Formula & Symmetry & Theory & Ionic permittivity \\
\hline
cubic GaTlRb2O4 & F-43m & ML-r²SCAN & 7.4 \\
CaRh2O4 & Fd-3m & ML-r²SCAN & 3.94 \\
tetragonal Pb2SnCu2Ti3O12 & I4mm & ML-r²SCAN & 54 \\
orthorhombic NbCu3Se2S2 & Cmm2 & ML-r²SCAN & 0.308 \\
orthorhombic MnGe2Se4 & Ama2 & ML-r2SCAN and r2SCAN+rVV10 & 5.1 \\
CaZnF6 & P-1 & ML-r2SCAN and HSE06 & 5.5 \\
triclinic KFe2P2O8 & P1 & ML-r2SCAN+U and HSE06 & 5.1 \\
triclinic SnAu2BaSeO3 & P1 & ML-r2SCAN and r2SCAN+rVV10 & 6.2 \\
monoclinic barium yttrium oxide & P21/m & ML-r²SCAN & 12.8 \\
orthorhombic Ge4OF6 & P212121 & ML-r²SCAN & 8.4 \\
monoclinic Sn2Zr6Ba9O23 & P2 & ML-r²SCAN & 42.7 \\
triclinic barium hexafluoronickelate(IV) & P-1 & ML-r2SCAN and HSE06 & 4.6 \\
orthorhombic ZrMnCsF7 & Cmcm & ML-r2SCAN+U and HSE06 & 6.8 \\
monoclinic Mg6As3PO16 & P21/m & ML-r²SCAN & 4.19 \\
Li14Sb2O3N6 & P-3 & ML-r²SCAN & 7.0 \\
V6ZnCoTc6O23 & P-1 & ML-r2SCAN+U and HSE06 & 11.2 \\